formula, space group, system, functional, remark, result
SiGe (Ge content 28.125%)–SiGe (Ge content 56.25%) heterointerface (substrate: Si0.71875Ge0.28125(001)), -, -, ML-HSE06 + SOC, this method failed a lab check, hole barrier from the first layer into the second layer -0.3 eV
"Ti–La–O glass (24.9 at.% Ti, 10.2 at.% La and 65 at.% O)", -, -, ML-r2SCAN with HSE06's shift, a learned potential made the glass; this method failed a lab check, estimated optical band gap (Tauc) 4.3 eV
PdSb2O6, P42/mnm, -, ML-r2SCAN, -, electronic part of the relative permittivity (εel) 5.5
monoclinic copper antimony disulfide, Cc, La atom occupying a S lattice site, ML-r2SCAN+rVV10 with HSE06 band edges, further charges may be stable, transition level ε(0/+) measured from the VBM 0.9 eV
amorphous Zn52Si41Nb7 oxide, -, -, ML-r2SCAN+rVV10, a learned potential made the glass, energy of formation ΔEf -2.4 eV/atom
6H-SiC (0001) with a V5Si3 overlayer, -, -, ML-r2SCAN with HSE06 band edges, this method failed a lab check, barrier height ΦBn 1.0 eV
GeTeS glass (atomic ratio Ge:Te:S = 49:29:22), -, -, ML-r2SCAN+rVV10, a learned potential made the glass, energy of formation ΔEf 0.0 eV/atom
YScO3–LaAl0.5Y0.5O3 heterointerface (substrate: Ca0.5Pb0.5HfO3(001)), -, -, an ML model of a dielectric-dependent hybrid + SOC, this method failed a lab check, electron barrier from the first layer into the second layer 0.1 eV
monoclinic Pd3Si, C2/m, -, ML-r2SCAN, -, estimated bandgap 0.0 eV
wurtz-stannite Cu2MgSiSe4, -, temp. 300 K, ML-r2SCAN, -, phonon thermal conductivity of the isotopically pure crystal 4 W/m-K
rhombohedral K4HgAs2, R-3m, Ba atom occupying a K lattice site, ML-HSE06, further charges may be stable, transition level ε(0/+) measured from the VBM 1.3 eV
In0.8125Ga0.1875As0.8125Sb0.1875–InP heterointerface (substrate: AlP(001)), -, -, ML-HSE06 + SOC, this method failed a lab check, electron barrier from the first layer into the second layer 0.4 eV
orthorhombic CoNbS2, Pnma, -, ML-r2SCAN, -, shear modulus μ 63 GPa
PtBi2 on 4H-SiC(000-1), -, -, ML-r2SCAN with HSE06 band edges, this method failed a lab check, barrier height ΦBn 1.3 eV
monoclinic K2Zn2ThSiO4(AsO4)2 (010), C2/c, -, ML-r2SCAN, -, IP 5.7 eV
monoclinic Fe4Ti2O9 (310), Cc, -, ML-r2SCAN, -, work function 4.7 eV
cubic ScZr3N3 (110), Pm-3m, -, ML-PBEsol, -, work function 2.9 eV
Mg14AsP, R-3c, -, ML-PBEsol + SOC, -, ρ(300 K) 21 uOhm cm
orthorhombic Dy2Hg2O5, Pna21, "neutral O vacancy defect, oxygen-rich environment", ML-r2SCAN, -, formation energy 2.1 eV
bismuth-II, -, Ba in dilute solid solution, ML-r2SCAN+rVV10, -, solution enthalpy referenced to the pure solute element -1.8 eV
orthorhombic YWFe11 (110), Imm2, -, ML-r2SCAN, -, work function 3.7 eV
tetragonal MgRuNbO6 (110), P42nm, from the bulk band edges, ML-HSE06, -, IP 8.0 eV
rhombohedral Ba2Zn2CrS3O16, R-3, temp. 300 K, ML-r2SCAN, -, phonon thermal conductivity of the isotopically pure crystal 1.7 W/m-K
orthorhombic ordered ZnSe0.8S0.2, Imm2, Se on the Zn site, ML-HSE06, further charges may be stable, transition level ε(0/+) measured from the VBM 0.5 eV
tetragonal V5W2Ir (001), I4/mmm, -, ML-r2SCAN, -, work function 4.0 eV
orthorhombic lanthanum sesquitelluride, Fddd, "La interstitial migration, ion charge: 3, path: the easiest", ML-r2SCAN+rVV10 on a learned potential's paths, -, barrier height for migration 1.6 eV
rhombohedral PbSnTe2, R3m, "N atom occupying a Sn lattice site, under the most favorable growth conditions for the defect", ML-r2SCAN+rVV10 with HSE06 band edges, further charges may be stable, formation energy (EF = Eg/2) 2.3 eV
PTeSe glass (atomic ratio P:Te:Se = 36:12:52), -, -, ML-r2SCAN+rVV10, a learned potential made the glass, volumetric mass density 4.0 g/cm^3
SrAg2SnSe2S2, C2, -, ML-r2SCAN+rVV10, -, estimated bandgap 0.4 eV
tetragonal ZnSiCa2 (001), I-42d, -, ML-r2SCAN+rVV10, -, E_surf 0.9 J/m2
B0.9Sc0.1O1.29N0.14/1L-WSe2 gate stack, -, -, ML-r2SCAN with hybrid band edges, a learned potential made the glass; this method failed a lab check, conduction band discontinuity (insulator minus the semiconductor) 2.5 eV
"cubic ThO2 (110) grown on monoclinic Cu2GeSe3 (010), fit 2", -, -, ML-r2SCAN+rVV10, this method failed a lab check, work per unit area to separate the interface into two free surfaces 1.3 J/m2